LaAsO4 [I-4]
functional: ML-HSE06, on the structure from r2SCAN
high-frequency dielectric constant (HSE06): 3.18